Properties predicted by machine learning for materials that may not exist (not simulated directly)

Sr2DyTaO6 (space group P21/c), neutral O vacancy, O-rich by ML-r2SCAN meta-GGA -> formation enthalpy 7.14 eV
PN2 (space group #205), neutral vacancy on the nitrogen sublattice, N-rich limit by ML-r2SCAN meta-GGA -> formation enthalpy 0.09 eV
Ba2AlNbO6 (space group #166), neutral vacancy on the oxygen sublattice, O-rich limit by ML-r2SCAN meta-GGA -> formation enthalpy 6.26 eV
Li7Al (space group #225), neutral vacancy on the lithium sublattice, Li-rich limit by ML-r2SCAN meta-GGA -> formation enthalpy 0.47 eV
MgGa2Te4 (space group #111), neutral vacancy on the tellurium sublattice, Te-rich limit by ML-r2SCAN+rVV10 -> formation enthalpy 2.33 eV
Ni3AuN (space group #221), neutral vacancy on the gold sublattice, Au-rich limit by ML-r2SCAN meta-GGA -> formation enthalpy 1.34 eV
ScHf4Al (space group #12), neutral vacancy on the scandium sublattice, Sc-rich limit by ML-r2SCAN meta-GGA -> formation enthalpy 2.40 eV
NaAu(SO4)2 (space group #14), neutral vacancy on the oxygen sublattice, O-rich limit by ML-r2SCAN meta-GGA -> formation enthalpy 1.77 eV
C18H14OS2 (space group P-1), neutral O vacancy, O-rich by ML-r2SCAN+rVV10 -> formation enthalpy 2.98 eV
SbP3N6 (space group #215), neutral vacancy on the antimony sublattice, Sb-rich limit by ML-r2SCAN meta-GGA -> formation enthalpy 4.29 eV
AgZn2GaSe4 (space group #121), neutral vacancy on the selenium sublattice, Se-rich limit by ML-r2SCAN meta-GGA -> formation enthalpy 2.84 eV
WFe14Si (space group #65), neutral vacancy on the tungsten sublattice, W-rich limit by ML-r2SCAN meta-GGA -> formation enthalpy 1.58 eV